Estimated by a model fitted to DFT

When orthorhombic BiTi₈O₇(010)/cubic SrPd₂(100) is calculated with ML-predicted r2SCAN+rVV10, the W_sep is 1.94 J m⁻².
When Pmn21 Te2SO7(010) on I-4m2 KGa3(112) is calculated with ML-predicted r2SCAN+rVV10, the W_sep is 0.57 J m⁻².
We ran ML-predicted r2SCAN+rVV10 on hexagonal Cr₂AlC(0001)/orthorhombic Co₂Si(100) and found that its W_sep is 5.2 J m⁻².
We ran ML-predicted r2SCAN+rVV10 on orthorhombic Ta₃N₅(110)/rhombohedral ZnSnF₆(011̄2) and found that its W_sep is 0.94 J m⁻².
We ran ML-predicted r2SCAN+rVV10 on cubic Pd₃Sn(111)/cubic CuBr(110) (remark: this method failed a lab check: work of separation) and found that its W_sep is 0.88 J m⁻².
We ran ML-predicted r2SCAN+rVV10 on trigonal Ta₂N(0001)/cubic LaPd₃(111) and found that its W_sep is 3.88 J m⁻².
When orthorhombic ThS₂(100)/tetragonal KrF₂(112) is calculated with ML-predicted r2SCAN+rVV10, the W_sep is 1.84 J m⁻².
We ran ML-predicted r2SCAN+rVV10 on cubic InTe(111)/cubic FeNi₃(111) and found that its W_sep is 2 J m⁻².
When cubic HfRu(110)/cubic LaRh₂(111) is calculated with ML-predicted r2SCAN+rVV10, the W_sep is 3.26 J m⁻².
When hexagonal Zr₅Si₃(101̄0)/orthorhombic CaSO₄(001) is calculated with ML-predicted r2SCAN+rVV10 (remark: this method failed a lab check: work of separation), the W_sep is 0.96 J m⁻².
When cubic GaAs(110)/tetragonal CaGeN₂(001) is calculated with ML-predicted r2SCAN+rVV10, the W_sep is 1.18 J m⁻².
We ran ML-predicted r2SCAN+rVV10 on P-6m2 WC(10-11) on R-3m RbNdSe2(0001) (remark: this method failed a lab check: work of separation) and found that its W_sep is 0.38 J m⁻².
We ran ML-predicted r2SCAN+rVV10 on R3m InSe(0001) on R-3m RbHoO2(0001) and found that its W_sep is 0.26 J m⁻².
We ran ML-predicted r2SCAN+rVV10 on hexagonal Dy(0001)/cubic NdCd(111) and found that its W_sep is 2.15 J m⁻².
When P4/mmm CoPt(101) on I4/mmm CaO2(001) is calculated with ML-predicted r2SCAN+rVV10 (remark: this method failed a lab check: work of separation), the W_sep is 3.29 J m⁻².
We ran ML-predicted r2SCAN+rVV10 on hexagonal LiPd(101̄1)/rhombohedral MgB₉N(0001) (remark: this method failed a lab check: work of separation) and found that its W_sep is 2.91 J m⁻².
When P6/mmm TaB2(10-11) on Pnma Nb2C(011) is calculated with ML-predicted r2SCAN+rVV10, the W_sep is 2.76 J m⁻².
When orthorhombic BiInO₃(010)/orthorhombic Ca₂SnO₄(010) is calculated with ML-predicted r2SCAN+rVV10, the W_sep is 1.71 J m⁻².
When tetragonal TiAl₃(101)/cubic InSb(100) is calculated with ML-predicted r2SCAN+rVV10 (remark: this method failed a lab check: work of separation), the W_sep is 1.95 J m⁻².
We ran ML-predicted r2SCAN+rVV10 on R-3m KYS2(10-14) on Fm-3m NaBr(100) and found that its W_sep is 0.63 J m⁻².
When cubic Ir₂P(100)/orthorhombic AgCu₂PS₄(010) is calculated with ML-predicted r2SCAN+rVV10 (remark: this method failed a lab check: work of separation), the W_sep is 1.98 J m⁻².
We ran ML-predicted r2SCAN+rVV10 on hexagonal CdSe(112̄0)/tetragonal CuGaSe₂(101) and found that its W_sep is 0.44 J m⁻².
When cubic SmRh(100)/cubic Rh(100) is calculated with ML-predicted r2SCAN+rVV10, the W_sep is 4.6 J m⁻².
When monoclinic MoO₂(101̄)/rhombohedral Bi(011̄2) is calculated with ML-predicted r2SCAN+rVV10, the W_sep is 0.48 J m⁻².